A fitted model's guesses for possibly hypothetical materials:

the a-Al$_{0.9}$Tm$_{0.1}$O$_{1.29}$N$_{0.14}$/GaN insulator-semiconductor interface was studied in ML-r2SCAN with hybrid band edges (remark: a learned potential made the glass; this method failed a lab check; 4f levels left out), where its CBO (Al$_{0.9}$Tm$_{0.1}$O$_{1.29}$N$_{0.14}$ relative to GaN) equals 2.26 eV.

Within ML-r2SCAN with hybrid band edges, amorphous V1O1.52N0.65 on 4H-SiC (remark: a learned potential made the glass; this method failed a lab check) is found to have a CBO (V$_1$O$_{1.52}$N$_{0.65}$ relative to 4H-SiC) of -0.63 eV.

Within ML-r2SCAN with hybrid band edges, the a-Hf$_{0.6}$Ga$_{0.4}$O$_{1.1}$N$_{0.47}$/InAlAs$_2$ insulator-semiconductor interface (remark: a learned potential made the glass; this method failed a lab check) is found to have a CBO (Hf$_{0.6}$Ga$_{0.4}$O$_{1.1}$N$_{0.47}$ relative to InAlAs$_2$) of 1.07 eV.

Within ML-r2SCAN with hybrid band edges, the a-Sc$_{0.8}$Zr$_{0.2}$O$_{1.6}$/SiGe insulator-semiconductor interface (remark: a learned potential made the glass; this method failed a lab check) is found to have a CBO (Sc$_{0.8}$Zr$_{0.2}$O$_{1.6}$ relative to SiGe) of 1.93 eV.